Formula	Symmetry	System	Method	Remark	Result
Cu(111) on PdCoO2(01−11) (delafossite structure)	-	-	ML-r²SCAN+rVV10	this method failed a lab check	contact angle (CA) 80 degrees
Mg4Cu3Mn	R-3m	neutral Cu vacancy, Cu-rich	ML-r2SCAN	-	E_f (unrelaxed) 0.57 eV